# Estimates from a network trained on simulations for real and hypothetical materials (not simulated directly)

Within ML-r2SCAN with spin–orbit coupling, KCaScCl6 (P-31c) is found to have a conduction spin splitting coefficient α of 0.0000 eV Å.
Within ML-r2SCAN with spin–orbit coupling, P20H14O2 (P-1) is found to have a conduction spin splitting coefficient α of 0.0000 eV Å.